Sc4Ti7Nb3Bi4As2 [C2/m] was studied in ML-r²SCAN, where its elastic constant C66 equals 60.7 GPa. Within ML-r²SCAN, monoclinic intermetallic Y₄Cu₃ [C2/m, no. 12] is found to have an elastic constant C66 of 24.7 GPa. Within ML-r²SCAN, tetragonal intermetallic Ti₅CrGa₂ [P-4m2, no. 115] is found to have an elastic constant C66 of 57.9 GPa. Within ML-r²SCAN, orthorhombic niobium chromium antimonide NbCrSb [Pnma, no. 62] is found to have an elastic constant C66 of 76.7 GPa. Within ML-r²SCAN, monoclinic Y₆As₃PS₂ [C2/m, no. 12] is found to have an elastic constant C66 of 51.1 GPa. Within ML-r²SCAN, tetragonal CaFe₂Ge₂B [P4/mmm, no. 123] is found to have an elastic constant C66 of 72.3 GPa. Within ML-r²SCAN, orthorhombic strontium gallium sulfide Sr₂Ga₃S₅ [Ibam, no. 72] is found to have an elastic constant C66 of 26.0 GPa. Within ML-r²SCAN, orthorhombic intermetallic LaZn₂Ga [Amm2, no. 38] is found to have an elastic constant C66 of 52.4 GPa. Within ML-r²SCAN, monoclinic intermetallic Sr₅Mn₂ [C2/c, no. 15] is found to have an elastic constant C66 of 10.6 GPa. Within ML-r²SCAN, Al4NiZn [I4/mcm] is found to have an elastic constant C66 of 53.9 GPa. Within ML-r²SCAN, tetragonal intermetallic YSc₃FeRu₅ [P4/mmm, no. 123] is found to have an elastic constant C66 of 57.6 GPa. tetragonal intermetallic NpPd₄Rh₂ [I4/mmm, no. 139] was studied in ML-r²SCAN, where its elastic constant C66 equals 68.8 GPa. Within ML-r²SCAN, ScSn3 [Cmcm] is found to have an elastic constant C66 of 38.1 GPa. Sr4PdGa [C2/c] was studied in ML-r²SCAN, where its elastic constant C66 equals 12.4 GPa. tetragonal calcium cadmium germanide CaCd₂Ge₂ [I4/mmm, no. 139] was studied in ML-r²SCAN, where its elastic constant C66 equals 12.1 GPa. orthorhombic vanadium platinum carbide V₃PtC [Cmcm, no. 63] was studied in ML-r²SCAN, where its elastic constant C66 equals 114.9 GPa. orthorhombic intermetallic NbNiRhPt [Aem2, no. 39] was studied in ML-r²SCAN, where its elastic constant C66 equals 117.0 GPa. Ba2Ti2O5 [Imma] was studied in ML-r²SCAN, where its elastic constant C66 equals 77.1 GPa. Within ML-r²SCAN, tetragonal intermetallic Ti₂WNi [P4/mmm, no. 123] is found to have an elastic constant C66 of 63.8 GPa. Within ML-r²SCAN, monoclinic intermetallic Zr₈Sc₅Ti₃Al₄ [C2/m, no. 12] is found to have an elastic constant C66 of 54.6 GPa. Within ML-r²SCAN, tetragonal intermetallic AuW₅Mo₂ [I4/mmm, no. 139] is found to have an elastic constant C66 of 124.0 GPa. Within ML-r2SCAN+rVV10, triclinic C₆Cl₄BF₃O₂ [P-1, no. 2] is found to have an elastic constant C66 of 5.5 GPa. Within ML-r²SCAN, Ta2OsPdSn2 [P21] is found to have an elastic constant C66 of 71.4 GPa. Within ML-r²SCAN, Y6ZrIn5 [Immm] is found to have an elastic constant C66 of 39.9 GPa. tetragonal intermetallic RhPt₅Zn₄ [P4/mmm, no. 123] was studied in ML-r²SCAN, where its elastic constant C66 equals 59.1 GPa. Within ML-r²SCAN, orthorhombic intermetallic Ca₈Ag₅Pd₃ [Pmm2, no. 25] is found to have an elastic constant C66 of 22.2 GPa. Within ML-r²SCAN, monoclinic yttrium aluminum germanide Y₃Al₄Ge₄ [P2/m, no. 10] is found to have an elastic constant C66 of 54.5 GPa. Within ML-r²SCAN, monoclinic scandium tantalate [P2/c, no. 13] is found to have an elastic constant C66 of 72.3 GPa. Within ML-r2SCAN+rVV10, tetragonal AgIn₃As₂O₂ [P-4m2, no. 115] is found to have an elastic constant C66 of 26.0 GPa. Cs2BeCl4 [Pnma] was studied in ML-r2SCAN+rVV10, where its elastic constant C66 equals 8.9 GPa. triclinic Cr₃OF₅ [P1, no. 1] was studied in ML-r²SCAN, where its elastic constant C66 equals 41.0 GPa. orthorhombic YAuOTe [Cmme, no. 67] was studied in ML-r²SCAN, where its elastic constant C66 equals 39.1 GPa.